Estimates for ideal, clean interfaces

Calculations on the cubic CaF2(110)/cubic NaCl(110) interface with ML-estimated r2SCAN+rVV10 yield an ideal work of separation of 0.77 J/m^2. Calculations on the trigonal MgAl2C2(0001)/rhombohedral InSe(0001) interface with ML-estimated r2SCAN+rVV10 yield an ideal work of separation of 0.39 J/m^2. With ML-estimated r2SCAN+rVV10, we obtain for the trigonal Sm2O2Se(01-11)/orthorhombic BaSiN2(010) interface an ideal work of separation of 0.42 J/m^2. With ML-estimated r2SCAN+rVV10, we obtain for Cmcm YGe3(010) on F-43m BP(100) (remark: this method failed a lab check: work of separation) an ideal work of separation of 2.43 J/m^2. With ML-estimated r2SCAN+rVV10, we obtain for TiAl(101) on Ni2Si(210) (Co2Si structure) (remark: this method has passed no lab check, and failed one on pairs that react) an ideal work of separation of 3.74 J/m^2. Calculations on the monoclinic Co2Al9(001)/orthorhombic BaCeO3(001) interface with ML-estimated r2SCAN+rVV10 (remark: this method failed a lab check: work of separation) yield an ideal work of separation of 1.67 J/m^2. With ML-estimated r2SCAN+rVV10, we obtain for Pd(111) on YSi(111) (CrB structure) (remark: this method has passed no lab check, and failed one on pairs that react) an ideal work of separation of 3.7 J/m^2. Calculations on the orthorhombic YSi(111)/tetragonal AgGaSe2(110) interface with ML-estimated r2SCAN+rVV10 (remark: this method failed a lab check: work of separation) yield an ideal work of separation of 1.38 J/m^2. Calculations on Pmmn Cu3Al(001) on Pm-3m ScPd3(110) with ML-estimated r2SCAN+rVV10 yield an ideal work of separation of 3.34 J/m^2. With ML-estimated r2SCAN+rVV10, we obtain for the tetragonal TaO2(100)/tetragonal TeO2(101) interface (remark: this method failed a lab check: work of separation) an ideal work of separation of 2.01 J/m^2. Calculations on Pa-3 PdSb2(100) on I-42m V3S(100) with ML-estimated r2SCAN+rVV10 yield an ideal work of separation of 2.31 J/m^2. With ML-estimated r2SCAN+rVV10, we obtain for the cubic C(100)/cubic CsPbBr3(110) interface an ideal work of separation of 0.65 J/m^2.